Predictions of a model fitted to DFT:

[ML-r2SCAN+rVV10] amorphous Si65Al35 oxynitride with 49% N (remark: a learned potential made the glass): density = 2.90 g/cm³
[ML-r2SCAN meta-GGA] ZrCe₂Se₅ (Pnma), neutral Ce vacancy (V_{Ce}), Ce-rich limit: formation energy = 5.33 eV
[ML-r2SCAN+rVV10] Fe(110) coating on YB₂(101̄1) (remark: this method failed a lab check): work of separation = 3.39 J/m²
[ML-r2SCAN meta-GGA] (113̄) Fe₂Tb₄O₉ surface (P2₁/c) (remark: 4f levels left out): ionization energy = 5.00 eV
[ML-r2SCAN+rVV10] tetragonal Cu₂WS₄(001) on top of rhombohedral BaTiO₃(112̄0) (remark: this method failed a lab check): work of separation = 0.33 J/m²
[ML-HSE06 hybrid DFT] a-Ti₀.₃₃Sr₀.₂₉Mg₀.₂₃Si₀.₁₅O₁.₄₈ (remark: a learned potential made the glass): predicted gap with tail states = 4.71 eV
[ML-DD-RSH-CAM] CaMg(AsO4)F (C2/c), Nd on Mg's site (remark: further charges may be stable; 4f levels left out): transition level above valence band (+1/0) = 7.20 eV
[ML-HSE06 hybrid DFT] Ni₂Se₃O₁₀ (P1̄): electronic permittivity = 3.26
[ML-r2SCAN meta-GGA] Ta₂Ca₃O₈ (Cmce): electronic permittivity = 3.16
[ML-r2SCAN meta-GGA] Y2ScAl2 (P4/mbm): shear modulus = 41.8 GPa
[ML-r2SCAN meta-GGA] Zn₃Y₂Ca (P4/mmm): bulk modulus = 53 GPa
[ML-r2SCAN+rVV10] a-Ga₀.₂₃Ge₀.₃₄Te₀.₄₃ (remark: a learned potential made the glass): density = 5.38 g/cm³
[ML-r2SCAN+rVV10] La2GeBi (Cmcm): bulk modulus = 57 GPa
[ML-r2SCAN+rVV10] a-As₀.₀₅Te₀.₄Se₀.₅₅ (remark: a learned potential made the glass): formation energy = 0.10 eV/atom
[ML-r2SCAN+rVV10] Te (C2/m), Mn in dilute solid solution: heat of solution from its element = -0.78 eV
[ML-r2SCAN+rVV10] a-Sr₀.₄₁W₀.₃₁Si₀.₂₈O₁.₉ (remark: a learned potential made the glass): formation energy = -2.89 eV/atom